Estimated by a model fitted to DFT

We ran ML-r2SCAN+rVV10 on Fm-3m Al(100) on P63/mmc ScTe(10-11) and found that its work of separation (WoS) is 1.8 J m⁻².
When a film of Hf5Si3 (10-10) on rhombohedral LaAlO3 (10-14) is calculated with ML-r2SCAN+rVV10 (remark: this method failed a lab check: work of separation), the work of separation (WoS) is 2.4 J m⁻².
We ran ML-r2SCAN+rVV10 on a film of Ti (0001) on Bi2O2Se (103) (remark: this method failed a lab check: work of separation) and found that its work of separation (WoS) is 3.8 J m⁻².
When a film of NiSb2 (010) on Hf3AlN (021) is calculated with ML-r2SCAN+rVV10, the work of separation (WoS) is 2.4 J m⁻².